Machine-learning estimates, not calculations

- cadmium telluride, P hopping between interstitial positions, q = 0: ML-predicted r2SCAN migration barrier 0.57 eV
- InGaZnO4 in P2/m, As migration by the interstitial mechanism, ordered crystalline, charge -1: estimated r2SCAN migration barrier 0.76 eV
- gallium antimonide, Be hopping between interstitial positions, q = +2: surrogate r2SCAN migration barrier 0.49 eV
- ZrO2 in P21/c, Al migration by the interstitial mechanism, monoclinic, charge +1: ML-estimated HSE06 migration barrier 2.5 eV
- aluminum nitride, Mn hopping between interstitial positions, q = 0: ML-estimated r2SCAN migration barrier 1 eV
- alumina in R-3c, diffusion of the Ni_Al-V_Al complex, corundum, q = 0: surrogate r2SCAN migration barrier 3.08 eV
- calcium fluoride in Fm-3m, Cr hopping between interstitial positions, fluorite-type, q = 0: surrogate r2SCAN migration barrier 1.1 eV
- indium phosphide, Ti hopping between interstitial positions, q = +1: ML-predicted r2SCAN migration barrier 1.32 eV
- boron arsenide in F-43m, diffusion of the Cd_B-V_B complex, zinc-blende, q = -2: ML-r2SCAN migration barrier 3.79 eV
- zinc telluride, Pt hopping between interstitial positions, q = +2: estimated r2SCAN migration barrier 0.81 eV
- beryllium oxide in P6₃mc, Ru hopping between interstitial positions, wurtzite, q = +3: surrogate r2SCAN migration barrier 2.22 eV
- YAG in Ia-3d, Br hopping between interstitial positions, garnet, q = +3: ML-r2SCAN migration barrier 1.41 eV
- gallium nitride, diffusion of the W_Ga-V_Ga complex, q = -3: estimated HSE06 migration barrier 2.63 eV
- lanthanum aluminate in R-3c, Fe hopping between interstitial positions, rhombohedral, q = +1: ML-predicted HSE06 migration barrier 1.86 eV
- silicon carbide in F-43m, Cr hopping between interstitial positions, 3C, q = +2: ML-r2SCAN migration barrier 3.34 eV
- cuprous oxide in Pn-3m, Mn hopping between interstitial positions, cuprite, q = +3: ML-HSE06 migration barrier 0.71 eV
- Si in Fd-3m, Ru migration by the interstitial mechanism, diamond-cubic, charge +2: estimated HSE06 migration barrier 1.26 eV
- gallium oxide in C2/m, W hopping between interstitial positions, β-phase, q = +4: ML-r2SCAN migration barrier 1.5 eV
- Sc2O3 in Ia-3, W migration by the vacancy mechanism, bixbyite, on Sc's site, paired with a vacancy of Sc, charge 0: ML-r2SCAN migration barrier 3.4 eV
- ordered Si₀.₅Ge₀.₅ in F-43m, Mn hopping between interstitial positions, ordered zinc-blende, q = -1: ML-predicted r2SCAN migration barrier 0.87 eV
- SnO2 in P42/mnm, Nb migration by the interstitial mechanism, rutile, charge +2: surrogate HSE06 migration barrier 1.41 eV
- titanium dioxide in I4₁/amd, diffusion of the Sb_Ti-V_Ti complex, anatase, q = -3: ML-estimated HSE06 migration barrier 2.73 eV
- YF3 in Pnma, Hf migration by the interstitial mechanism, orthorhombic, charge +4: ML-HSE06 migration barrier 2.24 eV
- indium oxide in Ia-3, diffusion of the W_In-V_In complex, bixbyite, q = 0: ML-HSE06 migration barrier 3.34 eV